These calculated values have been blurred a little, so none is exact

Within approximate HSE06, the Mg_Al substitutional defect immediately neighbouring Mg on the Al sublattice in theta-Al2O3 is found to have a transition level below conduction band (0/-1) of 6.07 eV.

Si on C's site next to a vacancy of C in 4H-SiC was studied in approximate HSE06 (remark: Si_C–v_C can rearrange into a lower defect), where its binding energy for Si_C(0) + v_C(0) → Si_C–v_C(0) equals 1.15 eV.